GaAsSb (Sb fraction 0.8125)/InAlAs (In fraction 0.5) heterostructure on InAs(110) / ML-HSE06 + SOC (remark: this method failed a lab check) / valence-band edge of GaAs₀.₁₈₇₅Sb₀.₈₁₂₅ above that of In₀.₅Al₀.₅As 0.71 eV
SnTl₂Se₃(010) surface in Pnma, no. 62 / ML-r2SCAN+rVV10 / surface energy per unit area 0.27 J/m^2
ZnAu₃Y in P2₁/m, no. 11 / ML-r2SCAN meta-GGA / plasma frequency 4.47 eV
monolayer PdSe2 on Ir(110) / ML-r2SCAN+rVV10 / unrelaxed separation energy per unit area 3.27 J/m^2
Ru in P6₃/mmc, no. 194, single germanium impurity atom / ML-r2SCAN meta-GGA / heat of solution with respect to the pure elemental solute 0.22 eV
amorphous La86Mg14 oxide / ML-r2SCAN+rVV10 (remark: a learned potential made the glass) / Young's modulus E 79 GPa
Rh₇Lu₂Y(100) surface in C2, no. 5 / ML-r2SCAN meta-GGA / work function φ 3.96 eV
SnS in Pnma / ML-r2SCAN+rVV10 (remark: without LO-TO splitting) / ω_max(Γ) 277 1/cm
InAsP (P fraction 0.25)/In₀.₃₁₂₅Al₀.₆₈₇₅As₀.₈₁₂₅P₀.₁₈₇₅ heterostructure on GaAs(001) / ML-HSE06 + SOC (remark: this method failed a lab check) / conduction-band edge of In₀.₃₁₂₅Al₀.₆₈₇₅As₀.₈₁₂₅P₀.₁₈₇₅ above that of InAs₀.₇₅P₀.₂₅ 0.73 eV
ordered Cd₀.₈Hg₀.₂S in R3m, no. 160, Cd-site In, defect formation energy minimized over growth conditions / ML-r2SCAN with HSE06 band edges (remark: further charges may be stable) / defect formation enthalpy with the Fermi energy at midgap -0.38 eV
GaSb₃F₁₂ in Pba2, no. 32 / ML-r2SCAN meta-GGA / electron effective mass 1.37 m_0
ordered Cd₀.₂Zn₀.₈Se in I-4m2, no. 119, Cd-site Tm / ML-HSE06 hybrid DFT (remark: further charges may be stable; 4f levels left out) / donor level (0/+) above E_v 2.10 eV
LaK₂F₅ in Pnma, no. 62 / ML-r2SCAN meta-GGA / electron effective mass 14.7 m_0
Ca₁₁BaN₆(11-20) surface in P-3m1, no. 164 / ML-r2SCAN+rVV10 / surface energy per unit area 0.72 J/m^2
PrOCl in P4/nmm, interstitial Pr, in the growth that favours it most / ML-r2SCAN+rVV10 with HSE06 band edges (remark: further charges may be stable) / defect formation enthalpy with the Fermi energy at midgap 3.63 eV
Fm-3m Au(100)/Cmce Bi₂TeO₆(110) Schottky contact / ML-r2SCAN+rVV10 with HSE06 band edges (remark: this method failed a lab check) / electron Schottky barrier 0.59 eV
Ca3Al2Cu6PbO13 in C2 / ML-r2SCAN meta-GGA (remark: without LO-TO splitting) / ω_max(Γ) 750 1/cm
GeS2 in I-42d / ML-r2SCAN+rVV10 / orientation-averaged linear expansion coefficient α(300 K) 10.4 ppm/K
As3H6C8N3 in I-4m2, neutral N vacancy, N-rich / ML-r2SCAN meta-GGA / defect formation enthalpy ΔH_f 2.44 eV
solid solution of indium in platinum at a temperature of 550 K / ML-r2SCAN meta-GGA / grain boundary segregation free energy -0.18 eV
InGaSb (In fraction 0.4375)/In₀.₂₅Ga₀.₇₅As₀.₆₈₇₅Sb₀.₃₁₂₅ heterostructure on GaSb(001) / ML-HSE06 + SOC (remark: this method failed a lab check) / conduction-band edge of In₀.₂₅Ga₀.₇₅As₀.₆₈₇₅Sb₀.₃₁₂₅ above that of In₀.₄₃₇₅Ga₀.₅₆₂₅Sb -0.54 eV
K2CoF4 in Cmc21 / ML-r2SCAN meta-GGA / formation energy -2.72 eV per atom
Nb5Zn in Cmmm / ML-r2SCAN meta-GGA / predicted band-gap energy 0.00 eV
1L-PtSe₂/Au(110) interface / ML-r2SCAN+rVV10 with HSE06 band edges (remark: this method failed a lab check) / electron Schottky barrier 0.79 eV